Every entry in this file is a machine-learned estimate of what the listed functional would return, not a calculated or measured result. Some random noise has been added.

Here the E_bind for neutral pair from neutral constituents (positive = bound) for a pair made of a Pd atom occupying a Zr lattice site and Nb in an interstitial position in monoclinic ZrO2 is given by ML-HSE06 as about 7.5 eV.
Going by ML-HSE06, the pairing energy (neutral pair from neutral constituents, > 0 is attractive) for a defect pair of Mn at the Al position and Hf at the La position in rhombohedral LaAlO₃ (R3̄c) should be about 0.8 eV.
For the chlorine–nitrogen complex (Cl_O–N_i) in anatase (titanium dioxide), the binding energy of the complex (neutral pair from neutral constituents, energy cost of separating the pair) expected from ML-HSE06 is 1.8 eV.
Density functional theory with ML-HSE06 puts the binding energy (neutral pair from neutral constituents, positive means attraction) for the (P_Si + F_i) complex in Si2N2O (Cmc21) at about 4.3 eV.
We report the ML-HSE06 binding energy (energy released when two neutral defects form a neutral pair) for one H atom adsorbed on the sheet adjacent to the F_Se substitutional defect in WSe2 monolayer as 1.3 eV.
Method: ML-HSE06; property: association energy for neutral pair from neutral constituents (> 0 is attractive); structure: a Zr–Nb defect pair (Zr_i–Nb_i) in 3C-carborundum (F-43m, #216); value: 3.1 eV.
If you need the complex binding energy (neutral pair from neutral constituents, positive means attraction) for Cl on As's site next to P on Al's site in zinc-blende AlAs (F-43m), ML-HSE06 gives 1.7 eV.
With the ML-HSE06 functional, the complex binding energy (sum of the two neutral formation energies minus that of the neutral pair) for a single Nb adatom with the S adatom as its nearest neighbour in MoSe2 monolayer works out to 2.56 eV.
The value we adopt for the ML-HSE06 binding energy Eb for neutral defects (energy released on pairing) of Sc on Al's site next to W on Al's site in wurtzite AlN (P63mc) is 1.0 eV.
At the ML-HSE06 level, the binding energy Eb (isolated defects minus complex) for neutral pair from neutral constituents for a substitutional indium impurity paired with a substitutional palladium impurity (In(C)–Pd(C)) in C (Fd-3m, No. 227) is 0.6 eV.
In the ML-HSE06 description of Co(i)–Re(Si) in zircon-type HfSiO4, the E_bind (> 0 is attractive) for neutral defects is about 5.38 eV.
For interstitial Ag next to interstitial Sc in monoclinic HfO2 (P21/c), the binding energy Eb for neutral pair from neutral constituents (positive = bound) at the ML-HSE06 level of theory is about -0.3 eV.
Here the binding energy (separated minus paired, all defects neutral) for a complex of a single Ru atom replacing Mo and Nb at a site normally held by Mo at nearest-neighbour separation in MoS2 monolayer is given by ML-HSE06 as about 0.90 eV.
